Machine-learned estimates follow: all values approximate what the named method would give, and none is a calculation or measurement. Some random noise has been added.

The ML-estimated HSE06 number for the pair binding energy (neutral pair from neutral constituents, isolated defects minus complex) of a Ti monovacancy adjacent to a B interstitial in anatase (titanium(IV) oxide) is about 6.6 eV.
Using ML-estimated HSE06, we find that the association energy (neutral defects, > 0 is attractive) for interstitial F next to interstitial Pd in diamond-cubic Ge (Fd-3m) is about 0.92 eV.
Going by ML-estimated HSE06, the binding energy (neutral defects, positive means attraction) for Pt on Si's site next to interstitial vanadium in diamond cubic Si (Fd-3m) should be about 2.1 eV.
System: NbB (010) covered first with phosphorus at 2.6 atoms per nm² and then with In (101) (remark: not checked against measurements); functional: ML-estimated r²SCAN; impurity-modified work of separation: 1.4 J m⁻².
According to ML-estimated HSE06, the defect-pair binding energy for the first-neighbour pair formed by silicon substituting for Mo and an adsorbed chlorine atom in 1L MoTe2 (remark: all defects neutral) equals 0.5 eV.
In ML-estimated HSE06, the binding energy Eb (positive if bound) for neutral pair from neutral constituents associated with tungsten at the zirconium position paired with a manganese interstitial defect (W_Zr–Mn_i) in zircon (ZrSiO4) is about 5.1 eV.
For the relaxed separation work (lower of the values for leaving the impurity on the film or on the substrate) for the Ag (001)/corundum-structured Al2O3 (0001) interface with phosphorus at an areal density of 10.2 nm^-2 (remark: not checked against measurements), the ML-estimated r²SCAN value is 0.4 J m⁻².
This section concerns a complex of a substitutional arsenic impurity at the silicon site and a germanium-site vacancy in zincblende SiGe (an ordered alloy), whose binding energy for neutral pair from neutral constituents (isolated defects minus complex) in ML-estimated HSE06 is 1.6 eV.
Method: ML-estimated HSE06; property: binding energy (positive if they attract) (between neutral defects); structure: a substitutional Cd dopant neighboring an interstitial F atom in diamond-cubic germanium; value: 1.04 eV.
